Estimated by a model fitted to DFT

ML-estimated HSE06 predicts that a single C atom replacing O with an interstitial K atom as its nearest neighbour in m-HfO2 has a binding energy (positive if they attract) (C_O(-1) + K_i(+1) → C_O–K_i(0)) of 0.61 eV.